amorphous aluminum silicon oxynitride (Al₀.₅₁Si₀.₄₉O₁.₃₅₇N₀.₂₅₉)
functional: ML-HSE06
remark: a learned potential made the glass
predicted band gap (tail states included): 4.68 eV

a-Se₀.₄₃Sb₀.₃S₀.₁₅Si₀.₁₂
functional: ML-r²SCAN+D3
remark: a learned potential made the glass
predicted band gap E_g excluding band-tail states: 1.76 eV

a-Te₀.₃₇S₀.₃₂Ge₀.₃₁
functional: ML-r²SCAN+D3
remark: a learned potential made the glass
predicted band gap E_g excluding band-tail states: 1.25 eV

a-Se₀.₅₁Ge₀.₃₅Ga₀.₁₄
functional: ML-r²SCAN+D3
remark: a learned potential made the glass
predicted band gap E_g excluding band-tail states: 1.59 eV

amorphous Sb42Sr32Al26 oxide
functional: ML-HSE06
remark: a learned potential made the glass
predicted band gap (tail states included): 4.20 eV

a-S₀.₆₉Ge₀.₃₁
functional: ML-r²SCAN+D3
remark: a learned potential made the glass
predicted band gap E_g excluding band-tail states: 2.39 eV

a-Te₀.₇₉Sb₀.₀₈Se₀.₀₇Ge₀.₀₆
functional: ML-r²SCAN+D3
remark: a learned potential made the glass
predicted band gap E_g excluding band-tail states: 0.90 eV

amorphous silicon strontium oxynitride (Si₀.₈₈Sr₀.₁₂O₁.₁₀₂N₀.₅₁₉)
functional: ML-HSE06
remark: a learned potential made the glass
predicted band gap (tail states included): 4.40 eV

amorphous Si23As14Se63
functional: ML-r²SCAN+D3
remark: a learned potential made the glass
predicted band gap E_g excluding band-tail states: 2.16 eV

amorphous As58Ti42 oxynitride with 35% N
functional: ML-r2SCAN
remark: a learned potential made the glass
predicted band gap (tail states included): 1.91 eV

a-Te₀.₄₄As₀.₄₂Ga₀.₁Sb₀.₀₄
functional: ML-r²SCAN+D3
remark: a learned potential made the glass
predicted band gap E_g excluding band-tail states: 1.07 eV

a-Sb₀.₄₇Se₀.₂₃Ge₀.₂₁As₀.₀₉
functional: ML-HSE06
remark: a learned potential made the glass
predicted band gap E_g excluding band-tail states: 1.32 eV